Machine-learning estimates for known or invented materials (not first-principles results).

ML-r2SCAN+U on a learned potential's paths predicts that lithium diffusing interstitially in FeNiLiF₆ (space group P321) (ion charge: 1, path: the easiest) has an Em of 0.3 eV.
ML-r2SCAN on a learned potential's paths predicts that boron diffusion via vacancies in Co₂Li₃SiB₇ (space group Pbam) (path: the easiest) has an Em of 1.2 eV.